{"formula": "amorphous SiO2/HfO2 gate stack with 75% Ti–25% Sr oxide dipole layer", "xc": "ML-r2SCAN", "remark": "a learned potential made the glass; this method failed a lab check; the HfO2 is largely crystalline", "ΔV_th [V]": -0.395}